Machine-learning estimates, not calculations

ML-HSE06 gives the nearest-neighbour configuration of the La_Zr substitutional defect and a single B atom replacing Zr in Hf0.5Zr0.5O2 in hafnia's polar orthorhombic form, with Hf and Zr in alternate (001) planes a binding energy of the neutral pair of 1.57 eV.

surrogate HSE06 predicts that an O interstitial beside Mo at a Ga site in β-Ga2O3 has a binding energy, neutral complex from neutral partners of 1.49 eV.

estimated HSE06 gives Cl on P's site next to Mg on In's site in cubic InP [F-43m] a binding energy for all-neutral constituents of 1.97 eV.

ML-predicted HSE06 gives the Ti_Si-Li_i pair in diamond cubic Si [Fd-3m] a binding energy for all-neutral constituents of 0.17 eV.

ML-HSE06 gives Ag on C's site next to P on Si's site in 4H-SiC [P63mc] a binding energy (positive if they attract) (between neutral defects) of 3.33 eV.

surrogate HSE06 gives the first-neighbour pair formed by a single Sn atom replacing Hf and substitutional P on the Hf site in polar orthorhombic HfO2 a complex binding energy with E_F at mid-gap of 0.36 eV.

surrogate HSE06 predicts that a nearest-neighbor pair of Sr at a Zr site and substitutional S on the O sublattice in monoclinic ZrO2 [P21/c] has a fixed-charge binding energy for S_O(0) + Sr_Zr(-2) → S_O–Sr_Zr(-2) of 0.43 eV.

ML-predicted HSE06 predicts that Al on Sc's site next to C on O's site in cubic Sc2O3 [Ia-3] has a binding energy at E_F = the conduction band's bottom of 0.37 eV.

ML-estimated HSE06 predicts that the N interstitial adjacent to the Zr-on-Al substitution in α-Al2O3 [R-3c] has a binding energy (positive if they attract) (Zr_Al(+1) + N_i(0) → Zr_Al–N_i(+1)) of 0.55 eV.

surrogate HSE06 gives Re on the Ga site paired with Zr in place of one Ga atom in wurtzite GaN [P63mc] a neutral binding energy of 0.95 eV.

ML-HSE06 predicts that the first-neighbour pair formed by Na substituting for In and the Mn_In substitutional defect in bixbyite In2O3 has a binding energy of the complex formed via Mn_In(+1) + Na_In(-2) → Mn_In–Na_In(-1) of 1.09 eV.

estimated HSE06 predicts that the N vacancy with La occupying one Al site as its nearest neighbour in wurtzite AlN has a binding energy (positive if they attract) (La_Al(0) + v_N(+2) → La_Al–v_N(+2)) of 1.95 eV.

ML-predicted HSE06 predicts that the Zn-on-Si substitution immediately neighbouring a single Al atom replacing Si in α-quartz SiO2 has a fixed-charge binding energy (q = -2) of -0.3 eV.

surrogate HSE06 gives substitutional Sc on the Mo sublattice next to a missing Mo atom in molybdenite (MoS2) [P63/mmc] an equilibrium binding energy at mid-gap of 0.65 eV.

ML-estimated HSE06 gives an O_N substitution paired with Zn on the Si site in β-Si3N4 a pair binding energy for a Fermi level at the valence band's top of 0.93 eV.

ML-estimated HSE06 predicts that the C_P-Li_i complex in zinc-blende GaP [F-43m] has a binding energy in the neutral charge state of 2.72 eV.